| Formula | Functional | Remark | Valence band offset Ev(SrZr0.25Ti0.75O3) − Ev(SrSnO3) [eV] |
|---|---|---|---|
| SrZr0.25Ti0.75O3–SrSnO3 heterointerface, pseudomorphic on PbZr0.25Ti0.75O3(001) | an ML model of a dielectric-dependent hybrid+SOC | this method failed a lab check | 0.79 |